a-Al$_{0.5}$P$_{0.5}$O$_{1.45}$N$_{0.36}$/GaN gate stack by ML-r²SCAN with hybrid band edges (remark: a learned potential made the glass; this method failed a lab check) → conduction band offset (CBO, Al$_{0.5}$P$_{0.5}$O$_{1.45}$N$_{0.36}$ relative to GaN) 3.69 eV
amorphous Y0.6Si0.4O1.7 on InGaAs2 by ML-r²SCAN with hybrid band edges (remark: a learned potential made the glass; this method failed a lab check) → conduction band offset (CBO, Y$_{0.6}$Si$_{0.4}$O$_{1.7}$ relative to InGaAs$_2$) 3.37 eV
a-Ta$_{0.6}$Sc$_{0.4}$O$_{2.1}$/Si gate stack by ML-r²SCAN with hybrid band edges (remark: a learned potential made the glass; this method failed a lab check) → conduction band offset (CBO, Ta$_{0.6}$Sc$_{0.4}$O$_{2.1}$ relative to Si) 0.91 eV
a-Zr$_{0.7}$Al$_{0.3}$O$_{1.13}$N$_{0.48}$/MoTe$_2$ monolayer gate stack by ML-r²SCAN with hybrid band edges (remark: a learned potential made the glass; this method failed a lab check) → conduction band offset (CBO, Zr$_{0.7}$Al$_{0.3}$O$_{1.13}$N$_{0.48}$ relative to MoTe$_2$) 1.15 eV
amorphous Pr0.8Nb0.2O1.7 on GaN by ML-r²SCAN with hybrid band edges (remark: a learned potential made the glass; this method failed a lab check; 4f levels left out) → conduction band offset (CBO, Pr$_{0.8}$Nb$_{0.2}$O$_{1.7}$ relative to GaN) 1.52 eV
a-Y$_{0.8}$Zr$_{0.2}$O$_{1.6}$/GaSb gate stack by ML-r²SCAN with hybrid band edges (remark: a learned potential made the glass; this method failed a lab check) → conduction band offset (CBO, Y$_{0.8}$Zr$_{0.2}$O$_{1.6}$ relative to GaSb) 2.11 eV
a-La$_{0.8}$V$_{0.2}$O$_{1.7}$/MoS$_2$ monolayer gate stack by ML-r²SCAN with hybrid band edges (remark: a learned potential made the glass; this method failed a lab check) → conduction band offset (CBO, La$_{0.8}$V$_{0.2}$O$_{1.7}$ relative to MoS$_2$) 3.22 eV
amorphous Hf0.7Zr0.3O2.35 on GaN by ML-r²SCAN with hybrid band edges (remark: a learned potential made the glass; this method failed a lab check) → conduction band offset (CBO, Hf$_{0.7}$Zr$_{0.3}$O$_{2.35}$ relative to GaN) 1.73 eV
a-Y$_{0.9}$Si$_{0.1}$O$_{1.55}$/MoS$_2$ monolayer gate stack by ML-r²SCAN with hybrid band edges (remark: a learned potential made the glass; this method failed a lab check) → conduction band offset (CBO, Y$_{0.9}$Si$_{0.1}$O$_{1.55}$ relative to MoS$_2$) 3.51 eV
a-Ba$_{0.7}$Zr$_{0.3}$O$_{1.71}$N$_{0.19}$/InGaP$_2$ gate stack by ML-r²SCAN with hybrid band edges (remark: a learned potential made the glass; this method failed a lab check) → conduction band offset (CBO, Ba$_{0.7}$Zr$_{0.3}$O$_{1.71}$N$_{0.19}$ relative to InGaP$_2$) 1.57 eV
a-Lu$_{0.7}$Si$_{0.3}$O$_{1.65}$/4H-SiC gate stack by ML-r²SCAN with hybrid band edges (remark: a learned potential made the glass; this method failed a lab check) → conduction band offset (CBO, Lu$_{0.7}$Si$_{0.3}$O$_{1.65}$ relative to 4H-SiC) 1.02 eV
a-Ti$_{0.8}$Sr$_{0.2}$O$_{1.8}$/GaN gate stack by ML-r²SCAN with hybrid band edges (remark: a learned potential made the glass; this method failed a lab check) → conduction band offset (CBO, Ti$_{0.8}$Sr$_{0.2}$O$_{1.8}$ relative to GaN) 0.96 eV
a-Ca$_{0.6}$Al$_{0.4}$O$_{1.2}$/GaN gate stack by ML-r²SCAN with hybrid band edges (remark: a learned potential made the glass; this method failed a lab check) → conduction band offset (CBO, Ca$_{0.6}$Al$_{0.4}$O$_{1.2}$ relative to GaN) 1.71 eV
a-Ca$_{0.7}$Si$_{0.3}$O$_{1.11}$N$_{0.12}$/WS$_2$ monolayer gate stack by ML-r²SCAN with hybrid band edges (remark: a learned potential made the glass; this method failed a lab check) → conduction band offset (CBO, Ca$_{0.7}$Si$_{0.3}$O$_{1.11}$N$_{0.12}$ relative to WS$_2$) 2.94 eV
a-Sc$_{0.8}$Tm$_{0.2}$O$_{1.5}$/Si gate stack by ML-r²SCAN with hybrid band edges (remark: a learned potential made the glass; this method failed a lab check; 4f levels left out) → conduction band offset (CBO, Sc$_{0.8}$Tm$_{0.2}$O$_{1.5}$ relative to Si) 1.63 eV
a-Ga$_{0.6}$Ta$_{0.4}$O$_{1.9}$/MoS$_2$ monolayer gate stack by ML-r²SCAN with hybrid band edges (remark: a learned potential made the glass; this method failed a lab check) → conduction band offset (CBO, Ga$_{0.6}$Ta$_{0.4}$O$_{1.9}$ relative to MoS$_2$) 1.29 eV
a-Sc$_{0.7}$Si$_{0.3}$O$_{1.65}$/WS$_2$ monolayer gate stack by ML-r²SCAN with hybrid band edges (remark: a learned potential made the glass; this method failed a lab check) → conduction band offset (CBO, Sc$_{0.7}$Si$_{0.3}$O$_{1.65}$ relative to WS$_2$) 2.27 eV
a-B$_{0.8}$Ti$_{0.2}$O$_{1.37}$N$_{0.15}$/4H-SiC gate stack by ML-r²SCAN with hybrid band edges (remark: a learned potential made the glass; this method failed a lab check) → conduction band offset (CBO, B$_{0.8}$Ti$_{0.2}$O$_{1.37}$N$_{0.15}$ relative to 4H-SiC) 1.27 eV
a-Ta$_{0.6}$Al$_{0.4}$O$_{1.8}$N$_{0.2}$/4H-SiC gate stack by ML-r²SCAN with hybrid band edges (remark: a learned potential made the glass; this method failed a lab check) → conduction band offset (CBO, Ta$_{0.6}$Al$_{0.4}$O$_{1.8}$N$_{0.2}$ relative to 4H-SiC) 0.26 eV
a-Zr$_{0.8}$Be$_{0.2}$O$_{1.1}$N$_{0.47}$/MoS$_2$ monolayer gate stack by ML-r²SCAN with hybrid band edges (remark: a learned potential made the glass; this method failed a lab check) → conduction band offset (CBO, Zr$_{0.8}$Be$_{0.2}$O$_{1.1}$N$_{0.47}$ relative to MoS$_2$) 1.63 eV
amorphous Ca0.6Hf0.4O1.4 on GaN by ML-r²SCAN with hybrid band edges (remark: a learned potential made the glass; this method failed a lab check) → conduction band offset (CBO, Ca$_{0.6}$Hf$_{0.4}$O$_{1.4}$ relative to GaN) 1.63 eV
a-AlGaO$_3$/Ge gate stack by ML-r²SCAN with hybrid band edges (remark: a learned potential made the glass; this method failed a lab check) → conduction band offset (CBO, AlGaO$_3$ relative to Ge) 1.29 eV
amorphous Y0.6Ga0.4O1.5 on SiGe by ML-r²SCAN with hybrid band edges (remark: a learned potential made the glass; this method failed a lab check) → conduction band offset (CBO, Y$_{0.6}$Ga$_{0.4}$O$_{1.5}$ relative to SiGe) 1.34 eV